About these data: all values are estimated by a machine-learned model of the named method and are neither calculated nor measured. Some random noise has been added.

The ML-predicted HSE06 prediction for the binding energy of the complex (> 0 is attractive) for neutral pair from neutral constituents of a substitutional hydrogen impurity at the silicon site complexed with zirconium at an interstitial site in zincblende Si0.5Ge0.5 (an ordered alloy) is 2.8 eV.
Method: ML-predicted HSE06; property: binding energy of the complex (positive if bound) for neutral defects; structure: calcium replacing silicon paired with silver replacing silicon in zinc-blende Si$_{0.5}$Ge$_{0.5}$ (compositionally ordered alloy); value: 0.8 eV.
For substitutional N sitting between the GdSi film and the SiGe (110) surface (remark: an idealized interface), we find the ML-predicted r²SCAN segregation energy (minimum dopant energy over interface sites minus its energy within the semiconductor) to be about -3.06 eV.
System: Hf_Ca-Cl_i in cubic CaF2 (Fm-3m); functional: ML-predicted HSE06; binding energy (positive if they attract) (between neutral defects): 8.18 eV.
This section concerns substitutional Ga on the Si site at the boundary between Si (111) and a film of Sb (arsenic type) (remark: an idealized interface), whose best-site segregation energy in ML-predicted r²SCAN is about -0.54 eV.
The solute segregation energy (energy with the dopant at its preferred interface site less that with it in the semiconductor) that ML-predicted r²SCAN assigns to one C atom in an interstitial position at the interface of Si (110) with an overlayer of Hf2Au (remark: an idealized interface) is -2.59 eV.
ML-predicted HSE06 | the Ruᵢ-Taᵢ associate in tungstenite (tungsten disulfide) (P6₃/mmc) | complex binding energy for neutral defects (energy released on pairing) | 0.9 eV
For the interface between Ru (0001) and Nb2O5 (111) containing O impurities at 4.0e14 cm⁻² (remark: this method failed a lab check: a work of adhesion's change between two substrates), the relaxed film-substrate work of separation expected from ML-predicted r2SCAN+rVV10 is 0.67 J m⁻².
For the relaxed work of separation of a film of Ni (111) on rock salt-structured TaN (001) with 11.4 F atoms per square nanometre at the interface (remark: not checked against measurements), ML-predicted r²SCAN yields 0.2 J m⁻².
With the ML-predicted HSE06 functional, the binding energy (positive if they attract) (between neutral defects) for the complex formed by F at an interstitial site and a Mo-on-Ga substitution (Fᵢ–Mo_Ga) in CuAu-type In₀.₅Ga₀.₅As (an ordered alloy) works out to 1.7 eV.
This section concerns β-gallia-structured Al2O3 (100) covered first with 10.7 O atoms per square nanometre and then with Ir (001) (remark: this method failed a lab check: a work of adhesion's change between two substrates), whose relaxed film-substrate work of separation in ML-predicted r2SCAN+rVV10 is 0.7 J m⁻².
Going by ML-predicted HSE06, the binding energy (positive if they attract) (between neutral defects) for an iron–gallium defect pair (Fe_{Ge}–Ga_{Ge}) in α-Ge should be 0.2 eV.
What does ML-predicted HSE06 give for the pairing energy (positive means attraction) for neutral defects of Mg on Si's site next to interstitial Cr in zinc-blende SiGe (F-43m, an ordered alloy)? 1.81 eV.
Note on As on the Si sublattice at the interface of Si (111) with an overlayer of W (remark: an idealized interface): segregation energy (dopant energy at the best interface site minus that inside the semiconductor) with ML-predicted r²SCAN is -0.5 eV.
Entry for OsO2 (110) coated with Au (111), with C impurities at 2.1e14 cm⁻² at the boundary (remark: this method has passed no lab check, and failed one on pairs that react): ML-predicted r2SCAN+rVV10 impurity-modified work of separation = 1.0 J m⁻².
At the ML-predicted HSE06 level, the binding energy Eb (positive means attraction) for neutral pair from neutral constituents for the Ni_i–Zr_Ga center in GaSb is 1.0 eV.
The E_bind for neutral pair from neutral constituents (positive if bound) for Ba on Ge's site next to Be on Ge's site in zinc-blende SiGe (F-43m, an ordered alloy), according to ML-predicted HSE06, is 1.3 eV.
